According to an ML model of a dielectric-dependent hybrid+SOC, PbHfO3/BiScO3, pseudomorphic on PbSnO3(001) (remark: this method failed a lab check) has a hole barrier from the first layer into the second of 0.1 eV.
At the ML-DFT (r2SCAN) level, a dilute Fe solute in Ca (Im-3m) shows a heat of solution from its element of 1.3 eV.
At the ML-hybrid DFT (HSE06) level, Dy2NiO6Tc (#4) (remark: 4f levels left out) shows a predicted band gap of 3.0 eV.
According to ML-hybrid DFT (HSE06), CaRb2S4U (#10) has a predicted band gap of 2.4 eV.